A fitted model's guesses for real and hypothetical materials (not simulated directly):

a-Se-S-Ge (39 at.% S and 18 at.% Ge, balance Se); ML-r2SCAN with HSE06's shift (remark: a learned potential made the glass; this method failed a lab check); estimated Tauc gap 1.97 eV
amorphous phosphorus silicon aluminum oxide (Al/(P+Si+Al) = 0.33, Si/(P+Si+Al) = 0.32); ML-r2SCAN with HSE06's shift (remark: a learned potential made the glass; this method failed a lab check); estimated Tauc gap 7.19 eV
a-AlSiScON (24.2 at.% Al, 9.8 at.% Si, 5.1 at.% Sc, 56.1 at.% O and 4.9 at.% N); ML-r2SCAN with HSE06's shift (remark: a learned potential made the glass; this method failed a lab check); estimated Tauc gap 5.57 eV
a-Ge-S-Sb (26 at.% S and 22 at.% Sb, balance Ge); ML-r2SCAN with HSE06's shift (remark: a learned potential made the glass; this method failed a lab check); estimated Tauc gap 0.37 eV
a-Si-Se-S-La (33 at.% Se, 19 at.% S and 15 at.% La, balance Si); ML-r2SCAN with HSE06's shift (remark: a learned potential made the glass; this method failed a lab check); estimated Tauc gap 2.20 eV
amorphous As23Ge7Se47Te23; ML-r2SCAN with HSE06's shift (remark: a learned potential made the glass; this method failed a lab check); estimated Tauc gap 1.18 eV
amorphous zirconium lead oxide (Pb/(Zr+Pb) = 0.38); ML-r2SCAN with HSE06's shift (remark: a learned potential made the glass; this method failed a lab check); estimated Tauc gap 3.43 eV
a-As-Se-Ge (35 at.% Se and 27 at.% Ge, balance As); ML-r2SCAN with HSE06's shift (remark: a learned potential made the glass; this method failed a lab check); estimated Tauc gap 1.03 eV
a-SiHfBaON (27.1 at.% Si, 5.6 at.% Hf, 4.9 at.% Ba, 46.1 at.% O and 16.2 at.% N); ML-r2SCAN with HSE06's shift (remark: a learned potential made the glass; this method failed a lab check); estimated Tauc gap 4.76 eV
amorphous silicon strontium niobium oxide (Sr/(Si+Sr+Nb) = 0.18, Nb/(Si+Sr+Nb) = 0.11); ML-r2SCAN with HSE06's shift (remark: a learned potential made the glass; this method failed a lab check); estimated Tauc gap 4.87 eV
amorphous As35Ag12Se53; ML-r2SCAN with HSE06's shift (remark: a learned potential made the glass; this method failed a lab check); estimated Tauc gap 1.14 eV
a-S-Se-Si (24 at.% Se and 15 at.% Si, balance S); ML-r2SCAN with HSE06's shift (remark: a learned potential made the glass; this method failed a lab check); estimated Tauc gap 2.11 eV
amorphous B52Si48 oxynitride with 5% N; ML-r2SCAN with HSE06's shift (remark: a learned potential made the glass; this method failed a lab check); estimated Tauc gap 6.92 eV
a-Ge-Se-Te-As (26 at.% Se, 14 at.% Te and 9 at.% As, balance Ge); ML-r2SCAN with HSE06's shift (remark: a learned potential made the glass; this method failed a lab check); estimated Tauc gap 0.52 eV
amorphous aluminum lanthanum hafnium oxide (La/(Al+La+Hf) = 0.3, Hf/(Al+La+Hf) = 0.22); ML-r2SCAN with HSE06's shift (remark: a learned potential made the glass; this method failed a lab check); estimated Tauc gap 5.82 eV
amorphous Ni45Hf37Si18 oxide; ML-r2SCAN with HSE06's shift (remark: a learned potential made the glass; this method failed a lab check); estimated Tauc gap 4.89 eV